Surrogate-model predictions for real and hypothetical materials.

| formula | symmetry | method | mean linear thermal expansion at 300 K by r2SCAN [10⁻⁶/K] |
|---|---|---|---|
| Hf12ZrIn9Pt2 | F-43m | ML-r2SCAN, quasi-harmonic to first order | 9.0 |